Approximate values from a learned model for known or invented materials:

With ML-r2SCAN and r2SCAN+rVV10, we obtain for orthorhombic TaK3Se4 in Aem2, no. 39 a total (electronic + ionic) dielectric constant of 7.2.

With ML-r2SCAN and r2SCAN+rVV10, we obtain for Cu16B15PS32 in P-4 a total (electronic + ionic) dielectric constant of 9.0.

With ML-r2SCAN, with HSE06's ε∞, we obtain for trigonal CrBaSeO6 in P312, no. 149 a total (electronic + ionic) dielectric constant of 13.0.

With ML-r2SCAN+U and HSE06, we obtain for ZnMnO2 in R-3m a total (electronic + ionic) dielectric constant of 22.8.